Crystal, Space group, Theory, Average LO phonon energy [meV]
Gd2Lu3P5Se10S10, "P-1, #2", ML-r2SCAN+rVV10 and r2SCAN, 25
Ba2HgO3, "Immm, #71", ML-r2SCAN, 41
Cs2ScO4, Pnma, ML-r2SCAN, 31
rock-salt potassium fluoride, -, ML-r2SCAN, 41
lead tetrafluoride, "I4/mmm, #139", ML-r2SCAN+rVV10 and r2SCAN, 35
YCoW2O8, "P1, #1", ML-r2SCAN+rVV10 and r2SCAN, 57
BiMg2SbO6, "R3, #146", ML-r2SCAN, 65
CdInGaSe4, "I-4, #82", ML-r2SCAN+rVV10 and r2SCAN, 24
CaYAl3O7, "Cmm2, #35", ML-r2SCAN, 56
GdErO3, Pnma, ML-r2SCAN, 56
Rb2Ni3Se4, "Fmmm, #69", ML-r2SCAN, 12
Ba4Ge4O11, "C2/m, #12", ML-r2SCAN, 40
P2S2O9, "Cc, #9", ML-r2SCAN, 78
ordered K0.5Li0.5NdS2, "P-1, #2", ML-r2SCAN, 36
RaMgO2, "P3_121, #152", ML-r2SCAN, 47
Ba4Cr6O19, "I23, #197", ML-r2SCAN, 41
SrCd4O5, "I4/m, #87", ML-r2SCAN, 53
PtTiS4, "I4_1md, #109", ML-r2SCAN, 28
La2Y2Mg4AsP3O4, "P-1, #2", ML-r2SCAN, 40
sodium yttrium oxide, "R-3m, #166", ML-r2SCAN, 67
Ra2SrTeO6, "Fm-3m, #225", ML-r2SCAN, 44
Bi2Se2O, "R3m, #160", ML-r2SCAN+rVV10 and r2SCAN, 25
SrAgScSe3, "P2_1/m, #11", ML-r2SCAN, 26
YPS, "Pnma, #62", ML-r2SCAN, 34
Sc3AuHfSe7, "P6_3, #173", ML-r2SCAN, 27
BaMgO2, P4/nmm, ML-r2SCAN, 54
Na3SbO3, "Pc, #7", ML-r2SCAN, 47
Ca9SiGe2O3, "P4mm, #99", ML-r2SCAN, 32
cesium hexafluoroaurate, "R-3, #148", ML-r2SCAN, 18
nickel gallate, "Fd-3m, #227", ML-r2SCAN, 77
SrZn(CN2)2, "Pbca, #61", ML-r2SCAN, 43
BiSBr, Pnma, ML-r2SCAN+rVV10 and r2SCAN, 19